Neural-network predictions for materials that may not exist (not first-principles results)

Within ML-r2SCAN, MgScNi8PdRh in R-3m is found to have a vibrational free energy (600 K) of -132 meV/atom. Cs₃AlP₂ in Ibam was studied in ML-r2SCAN, where its vibrational free energy (600 K) equals -215 meV/atom. Within ML-r2SCAN, Ba₆In₂SiO₁₁ in P1̄ is found to have a vibrational free energy (600 K) of -106 meV/atom. MnRh₃Au₈F₃₂ in Imm2 was studied in ML-r²SCAN+rVV10, where its vibrational free energy (600 K) equals -108 meV/atom. CuSnSb in F-43m was studied in ML-r2SCAN, where its vibrational free energy (600 K) equals -226 meV/atom. Within ML-r²SCAN+U, Ba₂NaFeO₆ in Fm3̄m is found to have a vibrational free energy (600 K) of -86 meV/atom. Within ML-r²SCAN+rVV10, Nd₃Ir₃Pd₄ in I4̄3d is found to have a vibrational free energy (600 K) of -214 meV/atom. CaAgSF in P4/nmm was studied in ML-r2SCAN, where its vibrational free energy (600 K) equals -151 meV/atom. CdMn₂Te₄ in Fd3̄m was studied in ML-r²SCAN+rVV10, where its vibrational free energy (600 K) equals -226 meV/atom. Within ML-r2SCAN, cubic Sr₂ZnMoO₆ is found to have a vibrational free energy (600 K) of -81 meV/atom. Si3P6O in F222 was studied in ML-r2SCAN, where its vibrational free energy (600 K) equals -52 meV/atom. Within ML-r2SCAN, SrAlCuI₂F₄ in P4̄2c is found to have a vibrational free energy (600 K) of -146 meV/atom. Within ML-r2SCAN, Na₂ZnSi₃O₈ in P2₁ is found to have a vibrational free energy (600 K) of -19 meV/atom. Within ML-r2SCAN, RbTaO₃ in P1̄ is found to have a vibrational free energy (600 K) of -91 meV/atom. Ca2FeNbO6 in P21/c was studied in ML-r²SCAN+U, where its vibrational free energy (600 K) equals -49 meV/atom. Sn₂GeS₄ in P2₁/m was studied in ML-r²SCAN+rVV10, where its vibrational free energy (600 K) equals -168 meV/atom.